Properties predicted by machine learning for real and hypothetical materials.

We ran ML-HSE on Li at the Cd position in Ba$_{2}$CdI$_{2}$O$_{9}$Zr$_{3}$ in R3m (remark: further charges may be stable) and found that its (0/−) charge transition level above the VBM is 0.16 eV.
When B$_{4}$LuNi$_{2}$Ru$_{3}$V$_{5}$ in R3m is calculated with ML-r²SCAN, the free-carrier plasma frequency is 1.89 eV.
When Ca$_{11}$S$_{4}$Se$_{12}$Si$_{2}$Y$_{9}$ in P2/m is calculated with ML-r²SCAN, the estimated E$_{gap}$ is 0.00 eV.
We ran ML-r²SCAN on the (221) surface of Zn4InCu2 in Pm-3m and found that its surface energy σ is 0.89 J/m^2.
We ran ML-r2SCAN0 on Cl$_{8}$F$_{2}$HoIn$_{3}$Pd in Cm and found that its static dielectric constant κ is 12.4.
When N at the O position in Mg$_{7}$Nb$_{18}$O$_{36}$ in P$\bar{3}$m1 is calculated with ML-HSE (remark: further charges may be stable), the (0/−) charge transition level above the VBM is 0.48 eV.
We ran ML-r2SCAN with HSE06 band edges on N at the S position in AgCaLaSSe$_{2}$ in Pnma (optimal growth conditions for forming the defect) (remark: further charges may be stable) and found that its formation energy with the Fermi level at midgap is 3.25 eV.
We ran ML-r2SCAN+rVV10 with HSE06 band edges on monolayer PbI2 on Nb(110) (remark: this method failed a lab check) and found that its n-type barrier height is 1.08 eV.
When the (131) surface of LaPdGe2 in Cmcm is calculated with ML-r²SCAN, the surface energy σ is 0.98 J/m^2.
We ran ML-r²SCAN on C$_{2}$Lu$_{5}$(10$\bar{1}$) in C2/c and found that its work function Φ is 3.08 eV.
When antisite N on the Ga sublattice in ordered Ga$_{0.5}$Al$_{0.5}$N in P3m1 is calculated with ML-HSE (remark: further charges may be stable), the (+/0) charge transition level above the VBM is 2.06 eV.
We ran ML-r²SCAN on NS$_{4}$SnTa$_{4}$Y in R3 and found that its E$_{form}$ is -1.17 eV atom⁻¹.
When amorphous (Ga$_{2}$O$_{3}$)$_{0.71}$(Al$_{2}$O$_{3}$)$_{0.29}$ is calculated with ML-r²SCAN (remark: a learned potential made the glass), the low-frequency dielectric constant is 10.5.
We ran ML-r2SCAN with HSE06 band edges on the GaN(10$\bar{1}$0)–ScSi interface (remark: this method failed a lab check) and found that its n-type barrier height is 0.92 eV.
When Be$_{4}$O$_{3}$Te in Pmn2$_{1}$ is calculated with ML-HSEsol (remark: without LO-TO splitting), the ω$_{max}$(Γ) is 937 cm⁻¹.
When Br$_{3}$Ho in C2/m is calculated with ML-HSE (remark: 4f levels left out), the estimated E$_{gap}$ is 4.90 eV.